Calculated results with some random noise added

compound; symmetry; case; functional; remark; result
zinc-blende AlAs; -; V_Al-H_i pair; approximate HSE06; v_Al–H_i can rearrange into a lower defect; -1/-2 charge-state transition energy above the VBM 0.75 eV
Hf0.5Zr0.5O2 in hafnia's polar orthorhombic form, with Hf and Zr in alternate (001) planes; -; La on Hf's site next to N on O's site; approximate HSE06; -; position of the 0/-2 level above the VBM 2.3 eV
monoclinic HfO2; -; Sc_Hf-Sr_Hf complex; approximate HSE06; the host may rearrange around Sc_Hf–Sr_Hf(-1); ε(-1/-3) − E_V 1.52 eV
monoclinic ZrO2; P21/c; Ge atom occupying a Zr site; approximate HSE06; -; location of ε(0/-2) above the valence band edge 3.69 eV
sapphire (Al2O3); -; 1NN complex of the Cu interstitial with La on the Al sublattice; approximate HSE06; La_Al–Cu_i(+2) is lower with its parts further apart; transition level above valence band (+2/+1) 2.45 eV
alpha-GaN; -; Li atom occupying a Ga site; approximate HSE06; -; thermodynamic 0/-1 level above the valence band 0.57 eV
zinc-blende BN; -; C_B-O_N pair; approximate HSE06; -; location of ε(+2/+1) above the valence band edge 1.94 eV
tetragonal rutile SnO2; -; zinc at a tin site; approximate HSE06; -; position of the 0/-1 level above the VBM 0.6 eV
4H-SiC; -; V_C-V_Si complex; approximate HSE06; -; thermodynamic charge transition level (-2/-3) from the valence band 2.75 eV
beta-Ga2O3; C2/m; F on O's site next to Fe on Ga's site; approximate HSE06; -; ε(+1/0) − E_V 3.15 eV
zinc-blende InP; F-43m; Se on P's site next to Sn on In's site; approximate HSE06; -; +1/0 level, VBM-referenced 1.42 eV
α-quartz SiO2; -; Mg_Si substitution next to a K interstitial; approximate HSE06; "the host may rearrange around Mg_Si–K_i(-3); Mg_Si–K_i(-3) may not be converged; at or just beyond a band edge in HSE06"; thermodynamic charge transition level (-1/-3) from the valence band 8.05 eV
2H-WSe2; -; complex of a vacant Se site and the V_W defect at nearest-neighbour separation; approximate HSE06; "v_Se–v_W(-3) may not be converged; the host may rearrange around v_Se–v_W(-2)"; -2/-3 level, VBM-referenced 1.55 eV
β-Si3N4; -; complex of O at an interstitial site and substitutional C on the N site at nearest-neighbour separation; approximate HSE06; -; transition level above valence band (+2/+1) 0.36 eV
hexagonal La2O3; -; fluorine on the oxygen site; approximate HSE06; -; transition level for +1/-1 relative to the VBM 4.95 eV
zircon-type HfSiO4; -; nearest-neighbour configuration of Ti on the Hf sublattice and the Al_Si substitutional defect; approximate HSE06; -; position of the 0/-1 level above the VBM 0.69 eV
wurtzite BeO; P63mc; Li replacing a Be atom beside B on the Be site; approximate HSE06; "some electrons of B_Be–Li_Be(-4) may be the host's own; B_Be–Li_Be(-4) may not be converged"; -2/-4 charge-state transition energy above the VBM 9.09 eV